Estimates for ideal, clean interfaces

* cubic Pt(100) on top of hexagonal Tc(101̄1): estimated r2SCAN+rVV10 work of separation (WoS) 5.64 J m⁻²
* cubic Na(110) on top of trigonal SiO₂(011̄1): estimated r2SCAN+rVV10 (remark: this method failed a lab check: work of separation) work of separation (WoS) 2.07 J m⁻²